Predictions of a model fitted to DFT

With ML-r2SCAN, we obtain for Sb₂FeRuAs₂ in P1̄, no. 2 a plasma frequency of 1.00 eV.
Calculations on Mn3BiAu2O8 in R-3m with ML-r2SCAN+U yield a plasma frequency of 1.60 eV.
Calculations on SnBeTbH in P4/nmm, no. 129 with ML-r2SCAN yield an unscreened plasma frequency ω_p from the r²SCAN functional of 2.30 eV.
With ML-r2SCAN, we obtain for Zn₅RhLa₂ in Cmcm, no. 63 a plasma frequency of 3.02 eV.
With ML-r2SCAN, we obtain for NiLaGe in P6̄m2, no. 187 a plasma frequency of 3.93 eV.
With ML-r2SCAN, we obtain for RhPd₂Sb in Pnc2, no. 30 a plasma frequency of 3.18 eV.
With ML-r2SCAN, we obtain for Ti₅Nb₁₂La₂ in R3̄m, no. 166 a plasma frequency of 2.72 eV.
Calculations on AcCaCuGe₂Be in P3̄m1, no. 164 with ML-r2SCAN yield a plasma frequency of 1.66 eV.
Calculations on NbSc₄Zr₇Mg₈ in P3m1, no. 156 with ML-r2SCAN yield a plasma frequency of 2.00 eV.
Calculations on Ba₆Bi₂NHg in Fm3̄m, no. 225 with ML-r2SCAN+rVV10 yield a plasma frequency of 2.30 eV.
With ML-r2SCAN, we obtain for Mn₃Se₄ in Ccce, no. 68 a plasma frequency of 2.28 eV.
Calculations on Zr₆N₅ in P4/mmm, no. 123 with ML-r2SCAN yield a plasma frequency of 4.67 eV.
Calculations on PtPdSe₂ in P4̄m2, no. 115 with ML-r2SCAN yield a plasma frequency of 0.64 eV.
With ML-r2SCAN, we obtain for AuGa₃Sc₃Y in P4/mmm, no. 123 a plasma frequency of 3.13 eV.
Calculations on Ni₆AlLa₃Ge₁₇ in Pm, no. 6 with ML-r2SCAN yield an unscreened plasma frequency ω_p from the r²SCAN functional of 3.03 eV.
With ML-r2SCAN, we obtain for Hg₃Ni₂Ti in Fd3̄m, no. 227 a plasma frequency of 3.02 eV.
With ML-r2SCAN, we obtain for Ga₃Zn₄Sr₂Si in P6̄m2, no. 187 a plasma frequency of 4.76 eV.
Calculations on Hf4RhZn in P4/mmm with ML-r2SCAN yield a plasma frequency of 3.69 eV.
With ML-r2SCAN, we obtain for Lu3HfTi2Sb3P3 in P-3m1 a plasma frequency of 2.62 eV.
With ML-r2SCAN, we obtain for Hf5Ti5Au4C8 in Amm2 an unscreened plasma frequency ω_p from the r²SCAN functional of 3.09 eV.
Calculations on Cu₅BaSi₃ in Cmcm, no. 63 with ML-r2SCAN yield a plasma frequency of 3.62 eV.
Calculations on Rh₄SrKAs₄ in Cmmm, no. 65 with ML-r2SCAN yield a plasma frequency of 3.11 eV.
With ML-r2SCAN, we obtain for In5Ga10Ru9 in R-3 a plasma frequency of 2.13 eV.
Calculations on Sr2InSn3 in Cm with ML-r2SCAN yield a plasma frequency of 3.28 eV.